ML-r2SCAN predicts that NiHf2Zr3Ta2O16 [P1] (temperature: 300) has an isotropic average of the lattice thermal conductivity tensor at 300 K without isotopic disorder (phonon Boltzmann equation, r2SCAN meta-GGA) of 4 W/(m·K).
ML-r²SCAN+rVV10 predicts that Si2MoTe4 [I-42m] (temperature: 300) has an isotropic average of the lattice thermal conductivity tensor at 300 K without isotopic disorder (phonon Boltzmann equation, r2SCAN meta-GGA) of 10 W/(m·K).
ML-r2SCAN gives the lanthanum chromium selenide La4CrSe9 [P21212] (at 300 K) an isotopically pure lattice thermal conductivity of 1.0 W/(m·K).
ML-r²SCAN+U gives the strontium nickel hafnium oxide Sr2NiHfO6 [Fm-3m] (at 300 K) an isotopically pure lattice thermal conductivity of 7 W/(m·K).
ML-r²SCAN+rVV10 gives Al3S3N5O26 [C2/m] an isotropic average of the lattice thermal conductivity tensor at 300 K without isotopic disorder (phonon Boltzmann equation, r2SCAN meta-GGA) of 1.5 W/(m·K).
ML-r2SCAN predicts that the magnesium manganese sulfide Mg6MnS8 [Fm-3m] (at 300 K) has an isotopically pure lattice thermal conductivity of 6 W/(m·K).
ML-r2SCAN predicts that ordered In0.5Al0.5F3 [R-3] (at 300 K) has an isotopically pure lattice thermal conductivity of 7 W/(m·K).
ML-r²SCAN+U predicts that Ca2MnF15 [P21] (at 300 K) has an isotopically pure lattice thermal conductivity of 0.9 W/(m·K).
ML-r2SCAN predicts that CaLa7Bi7TeO32 [P1] (at 300 K) has an isotopically pure lattice thermal conductivity of 3.0 W/(m·K).
ML-r2SCAN gives the potassium tantalum oxide KTaO3 [R3c] (at 300 K) an isotopically pure lattice thermal conductivity of 5 W/(m·K).
ML-r2SCAN gives the erbium indium oxide ErInO3 [P63cm] (at 300 K) an isotopically pure lattice thermal conductivity of 11 W/(m·K).
ML-r²SCAN+rVV10 gives Rb2Si3Ag4Te2Se3S4 [P-1] (at 300 K) an isotopically pure lattice thermal conductivity of 0.31 W/(m·K).
ML-r2SCAN predicts that KPrTe4 [P4/nbm] has an isotropic average of the lattice thermal conductivity tensor at 300 K without isotopic disorder (phonon Boltzmann equation, r2SCAN meta-GGA) of 1.2 W/(m·K).
ML-r2SCAN predicts that the lanthanum bismuth tungsten oxide LaBiW2O9 [C2/c] has an isotropic average of the lattice thermal conductivity tensor at 300 K without isotopic disorder (phonon Boltzmann equation, r2SCAN meta-GGA) of 1.2 W/(m·K).
ML-r2SCAN predicts that LaLuTeO6 [I41/a] (temperature: 300) has an isotropic average of the lattice thermal conductivity tensor at 300 K without isotopic disorder (phonon Boltzmann equation, r2SCAN meta-GGA) of 5 W/(m·K).
ML-r²SCAN+rVV10 predicts that the yttrium ruthenium bromide Y7RuBr12 [R-3] (at 300 K) has an isotopically pure lattice thermal conductivity of 0.8 W/(m·K).
ML-r2SCAN gives the Sr-Ca-Sn compound SrCaSn [P21/m] (temperature: 300) an isotropic average of the lattice thermal conductivity tensor at 300 K without isotopic disorder (phonon Boltzmann equation, r2SCAN meta-GGA) of 2.1 W/(m·K).
ML-r²SCAN+rVV10 predicts that Sb8Se7SO4 [C2] (at 300 K) has an isotopically pure lattice thermal conductivity of 0.7 W/(m·K).
ML-r2SCAN gives Al2GeO5 [C2/c] an isotropic average of the lattice thermal conductivity tensor at 300 K without isotopic disorder (phonon Boltzmann equation, r2SCAN meta-GGA) of 20 W/(m·K).
ML-r2SCAN gives Ca2ZnTe6W4O27 [C2] (at 300 K) an isotopically pure lattice thermal conductivity of 1.2 W/(m·K).
ML-r2SCAN predicts that benitoite-type BaSnSi3O9 has an isotropic average of the lattice thermal conductivity tensor at 300 K without isotopic disorder (phonon Boltzmann equation, r2SCAN meta-GGA) of 4 W/(m·K).
ML-r2SCAN predicts that NaCd2BrS4 [I-4] (temperature: 300) has an isotropic average of the lattice thermal conductivity tensor at 300 K without isotopic disorder (phonon Boltzmann equation, r2SCAN meta-GGA) of 0.9 W/(m·K).
ML-r2SCAN predicts that AgCu4(AsO4)3 [C2/c] (at 300 K) has an isotopically pure lattice thermal conductivity of 1.7 W/(m·K).
ML-r2SCAN gives Ac3S4Br [Fmm2] (at 300 K) an isotopically pure lattice thermal conductivity of 1.3 W/(m·K).
ML-r²SCAN+U predicts that Cs4RbCr2InO8 [P21] (at 300 K) has an isotopically pure lattice thermal conductivity of 0.6 W/(m·K).
ML-r2SCAN gives LaBi6SbTe6S6 [P21/m] an isotropic average of the lattice thermal conductivity tensor at 300 K without isotopic disorder (phonon Boltzmann equation, r2SCAN meta-GGA) of 0.9 W/(m·K).
ML-r²SCAN+rVV10 predicts that the calcium yttrium selenide CaY2Se4 [Cmcm] (temperature: 300) has an isotropic average of the lattice thermal conductivity tensor at 300 K without isotopic disorder (phonon Boltzmann equation, r2SCAN meta-GGA) of 2.1 W/(m·K).
ML-r2SCAN predicts that the barium vanadium oxide BaV4O11 [P6322] (at 300 K) has an isotopically pure lattice thermal conductivity of 1.3 W/(m·K).
ML-r²SCAN+rVV10 predicts that Al3SnGeSb3 [R3m] (at 300 K) has an isotopically pure lattice thermal conductivity of 36 W/(m·K).
ML-r2SCAN predicts that La2W2O9 [P-1] has an isotropic average of the lattice thermal conductivity tensor at 300 K without isotopic disorder (phonon Boltzmann equation, r2SCAN meta-GGA) of 1.8 W/(m·K).
ML-r²SCAN+rVV10 predicts that the gadolinium iron aluminum sulfide Gd3FeAlS7 [P63] (at 300 K) has an isotopically pure lattice thermal conductivity of 1.0 W/(m·K).
ML-r2SCAN gives the actinium lanthanum sulfide AcLa3S6 [P21/m] (at 300 K) an isotopically pure lattice thermal conductivity of 2.6 W/(m·K).